Machine-learning estimates, not calculations

{"formula": "3C-SiC", "case": "migration of the S interstitial, charge state +1", "xc": "surrogate HSE06", "migration barrier [eV]": 1.94}
{"formula": "GaN", "case": "K_Ga–Cᵢ", "xc": "ML-HSE06", "pairing energy (K_Ga[−2] + Cᵢ[+1] → (K_Ga–Cᵢ)[−1], positive if bound) [eV]": 1.8}